Estimates, from a fitted model

What's the ML-estimated thermal expansion coefficient of La3As3S4? It's 17.7 ×10⁻⁶ K⁻¹.
What's the ML-estimated band gap E_g of Al2Ba3N4? It's 2.60 eV.
What's the ML-estimated thermal expansion coefficient of Ca0.7Mg0.3TiO3? It's 11.1 ×10⁻⁶ K⁻¹.
What's the ML-estimated H_V of Mn3Se? It's 3.03 GPa.
What's the ML-estimated Young modulus of Lu3AsO7? It's 204 GPa.
What's the ML-estimated lattice constant a of LaMgAl2Rh2 [P4/mmm]? It's 5.664 Angstrom.
What's the ML-estimated band gap E_g of Cd0.11Sr0.89O (Fm-3m)? It's 4.72 eV.
What's the ML-estimated band gap E_g of Na0.25Li0.75GaTe2? It's 2.98 eV.
What's the ML-estimated band gap E_g of As2Te2Se? It's 1.02 eV.
What's the ML-estimated band gap E_g of KSbS3? It's 1.75 eV.
What's the ML-estimated thermal conductivity k of Ti0.98Sn0.02? It's 16.0 W/(m K).
What's the ML-estimated thermal conductivity k of CaP3 (calcium triphosphide)? It's 3.95 W/(m K).